ML-r²SCAN+U gives CdZn₈Fe₃(PO₄)₈ (No. 2) (temp. 300 K) a median mean free path of heat carriers of 22.9 nm.

ML-r²SCAN+rVV10 gives N₂Ag₆MnO₆P₂ (No. 2) (temp. 300 K) a median mean free path of heat carriers of 4.1 nm.

ML-r2SCAN predicts that SnBiO(PO4) (P-1) (at 300 K) has a median mean free path of heat carriers of 17.3 nm.

ML-r2SCAN predicts that Ra₆Mg₇F₂₆ (No. 71) (temp. 300 K) has a median mean free path of heat carriers of 5.0 nm.